Surrogate-model predictions

formula; space group; system; theory; remark; result
wurtzite GaN; -; C–O complex (C_N–Oᵢ); ML-estimated HSE06 hybrid DFT; shallow levels aren't counted; (0/+) donor level above the valence band 1.05 eV
monoclinic ZrO₂; -; Si–Fe complex (Si_O–Feᵢ); ML-estimated HSE06 hybrid DFT; shallow levels aren't counted; (2+/4+) transition level above the valence band 2.51 eV
monoclinic HfO₂; P2₁/c; Mn interstitial neighboring a vanadium interstitial; surrogate HSE06 hybrid DFT; shallow levels aren't counted; (4+/5+) transition level above the valence band 1.83 eV
α-quartz SiO₂; -; Sc–K complex (Sc_Si–Kᵢ); ML-estimated HSE06 hybrid DFT; shallow levels aren't counted; (2-/0) transition level above the valence band 7.3 eV
alpha-Al₂O₃; -; Li–W complex (Li_Al–W_Al); estimated HSE06 hybrid DFT; shallow levels aren't counted; (0/+) donor level above the valence band 3.41 eV
zinc-blende GaP; F4̄3m; S–Zr complex (S_P–Zr_Ga); surrogate HSE06 hybrid DFT; shallow levels aren't counted; (+/2+) double donor level above the valence band 1.2 eV
h-boron nitride; P63/mmc; Ge substitutional on B next to a Cu substitutional on B; ML-estimated HSE06 hybrid DFT; shallow levels aren't counted; (0/+) donor level above the valence band 0.81 eV
HfZrO4; Pc; Sr on Zr's site next to Ta on Zr's site, an ordered alloy; ML-HSE06 hybrid DFT; shallow levels aren't counted; (+/2+) double donor level above the valence band 0.51 eV